# Neural-network predictions for real and hypothetical materials (not simulated directly)

Task: estimate the ML-r2SCAN+U result for rhombohedral RaMnF6 (R-3m).
Answer: energy offset of the next same-spin conduction band 0.04 eV

Task: estimate the ML-r²SCAN result for triclinic K3SrMn3CdAs8O28 (P-1).
Answer: energy offset of the next same-spin conduction band 0.22 eV

Task: estimate the ML-r2SCAN+rVV10 result for monoclinic NaGdHgS3 (P2_1).
Answer: energy offset of the next same-spin conduction band 0.26 eV

Task: estimate the ML-r2SCAN+U result for LiGdCuO3 (Cmcm).
Answer: energy offset of the next same-spin conduction band 0.10 eV

Task: estimate the ML-r2SCAN+U result for rhombohedral CdMnO3 (R-3).
Answer: energy offset of the next same-spin conduction band 0.18 eV

Q: What does ML-r²SCAN give for CuAlV4S8 (F-43m)?
A: The energy offset of the next same-spin conduction band is 0.05 eV.

Q: What does ML-r2SCAN+U give for orthorhombic VMn2O4 (Imma)?
A: The energy offset of the next same-spin conduction band is 0.05 eV.

Task: estimate the ML-r2SCAN+U result for rhombohedral Cs4KNaFe2F12 (R-3m).
Answer: energy offset of the next same-spin conduction band 0.00 eV

Q: What does ML-r2SCAN+U give for RbUF6 (P42/mcm)?
A: The energy offset of the next same-spin conduction band is 0.00 eV.

Q: What does ML-r2SCAN+U give for orthorhombic Ni2TiTaO6 (Pnnm)?
A: The energy offset of the next same-spin conduction band is 0.01 eV.

Q: What does ML-r2SCAN+U give for rhombohedral HfFe2O4 (R3)?
A: The energy offset of the next same-spin conduction band is 0.08 eV.

Q: What does ML-r²SCAN give for monoclinic Cs2Ca2NpO6 (C2/m)?
A: The energy offset of the next same-spin conduction band is 0.03 eV.